Output of a DFT surrogate for real and hypothetical materials:

## Ca2ZnSi2O7 (P-421m)
ML-r2SCAN+rVV10 results
energy of formation: -3.05 eV/atom

## ordered Cs0.5K0.5RhS2 (C2)
ML-r2SCAN+rVV10 results
energy of formation: -0.90 eV/atom